Rough figures, taken from calculations and perturbed at random.

The approximate r2SCAN number for the lowest energy found at a separation of 3.64 Å relative to the nearest-neighbor pair (charge state -3) of N at the O position paired with Li at the Ga position in β-Ga2O3 (#12) is about -0.79 eV.
Checked the approximate r2SCAN lowest energy found at a separation of 4.9 Å relative to the nearest-neighbor pair (charge state 0) for F on O's site next to N on O's site in HfSiO4 (I41/amd) and got 0.41 eV.
In this work, the valence band step from the substrate to the film for LaYO3 (001) on an AlSb (110) substrate at the approximate r2SCAN+rVV10 with HSE06 band edges level is about -3.2 eV.
Applied to La at the Hf position paired with C at the O position in HfO2 (#29), approximate r2SCAN gives the acceptor ionization energy (0/-) as about 2.82 eV.
Q: What is the approximate HSE06 dopant energy on the Si lattice site in the second Si0.75Ge0.25 atomic layer from the interface, relative to the primary interface site for substitutional B on Ge or Si sites at the Si0.75Ge0.25/Si(110) interface (areal density 1.19 × 10¹⁴ cm⁻²) (remark: the alloy is an ordered stand-in)? A: about 0.00 eV.
For the work of separation W_sep without relaxation of the crystalline VN/a-HfO2 interface, with 4.5 O/nm² at the interface (remark: a learned potential made the glass), approximate r2SCAN yields about 3.9 J m-2.
Checked the approximate r2SCAN+rVV10 ideal work of separation (unrelaxed) for 1L-SnSe in contact with W (100) (remark: the sheet didn't stay whole) and got 4.1 J m-2.
Within approximate r2SCAN, the segregation energy relative to bulk germanium for S_Ge or S_Si at the Si0.5Ge0.5/Ge(001) heterointerface (areal density 0.78 × 10¹⁴ cm⁻²) (remark: the alloy is an ordered stand-in) comes to about -0.18 eV.
The approximate r2SCAN+rVV10 with HSE06 band edges functional places the valence band step from the substrate to the film for Ta2O5 (110) on an AlGa3N4 (010) [wurtzite (11-20)] substrate at about -2.03 eV.
If approximate r2SCAN is used for diffusion of interstitial Be in monoclinic ZrO2 (charge state +2), the resulting upper-bound estimate of the three-dimensional migration energy barrier is about 2.86 eV.
[approximate HSE06] The complex binding energy (neutral defects, positive if bound) for a Zn vacancy defect paired with Hf at the In position in InGaZnO4 (#10, alloy in an ordered configuration) (remark: the host may rearrange around v_Zn(0)) is 2.13 eV.
According to approximate r2SCAN, the complex binding energy ((Li_Al-Zn_Al)^+ from Li_Al^+ + Zn_Al^0, positive if bound) for Zn at the Al position paired with Li at the Al position in wurtzite AlN (#186) equals about 0.08 eV.
Approximate HSE06 | N on Se's site next to a vacancy of Se in zinc-blende ZnSe (F-43m) | metastable acceptor ionization energy (0/-) | about 1.16 eV
Evaluating the migration energy (Em) for three-dimensional transport for diffusion of the N_C-Vac_C complex in rock-salt TiC with approximate r2SCAN gives about 3.96 eV.
If approximate r2SCAN+rVV10 with HSE06 band edges is used for SiO2 (001) [P43212] on a LuN (100) substrate, the resulting valence band step from the substrate to the film is about -5.11 eV.
In the case of WN (10-10) covered by RuO2 (110), the work of interfacial separation from approximate r2SCAN+rVV10 is about 2.04 J m-2.
